{"formula": "CrN(100) [Fm-3m] on an In2Si2O7(110) [C2/m] substrate", "xc": "ML-r2SCAN+rVV10", "interface dipole potential [eV]": -0.78}
{"formula": "CrN(100) [Fm-3m] on a TaVO5(010) [Pnma] substrate", "xc": "ML-r2SCAN+rVV10", "interface dipole potential [eV]": -2.24}
{"formula": "Pd(110) [Fm-3m] on a Sb2Se3(100) [Pnma] substrate", "xc": "ML-r2SCAN+rVV10", "interface dipole potential [eV]": 0.02}
{"formula": "TaN(10-10) [P-6m2] on a SnF4(001) [I4/mmm] substrate", "xc": "ML-r2SCAN+rVV10", "interface dipole potential [eV]": -1.52}
{"formula": "PrCd(100) [Pm-3m] on an AlAs(110) [F-43m] substrate", "xc": "ML-r2SCAN+rVV10", "interface dipole potential [eV]": -1.62}
{"formula": "GeTe(100) [Fm-3m] on an InP(100) [F-43m] substrate, fit 2", "xc": "ML-r2SCAN+rVV10", "interface dipole potential [eV]": -0.34}
{"formula": "SrO(100) [Fm-3m] on a CaF2(111) [Fm-3m] substrate", "xc": "ML-r2SCAN+rVV10", "interface dipole potential [eV]": -0.58}
{"formula": "HfO2(10-1) [P2_1/c] on a BAs(110) [F-43m] substrate, fit 3", "xc": "ML-r2SCAN+rVV10", "interface dipole potential [eV]": -1.49}
{"formula": "KBr(110) [Fm-3m] on a GdAlO3(001) [Pnma] substrate", "xc": "ML-r2SCAN+rVV10", "interface dipole potential [eV]": -1.34}
{"formula": "Mo2GaC(0001) [P6_3/mmc] on a Hf2N2S(01-11) [P-3m1] substrate", "xc": "ML-r2SCAN+rVV10", "interface dipole potential [eV]": 0.84}
{"formula": "Na3OCl(110) [Pm-3m] on a NaO(10-10) [P-62m] substrate", "xc": "ML-r2SCAN+rVV10", "interface dipole potential [eV]": -0.55}
{"formula": "AlAs(111)B [F-43m] on a BiO2(100) [C2/c] substrate", "xc": "ML-r2SCAN+rVV10", "interface dipole potential [eV]": 0.69}